Estimated by a model fitted to DFT

rhombohedral bismuth(0001) grown on orthorhombic chromium monoboride (111); ML-r²SCAN+rVV10; W_sep: 1.22 J/m^2
cubic Co2MnGa(100) grown on cubic strontium fluoride (110); ML-r²SCAN+rVV10 (remark: this method failed a lab check: work of separation); W_sep: 0.83 J/m^2
tetragonal Nb5Te4(110) grown on orthorhombic perovskite gadolinium orthogallate (100); ML-r²SCAN+rVV10 (remark: this method failed a lab check: work of separation); W_sep: 0.87 J/m^2
Cu3Au-type VIr3(100) grown on face-centered cubic gold(110); ML-r²SCAN+rVV10; W_sep: 3.94 J/m^2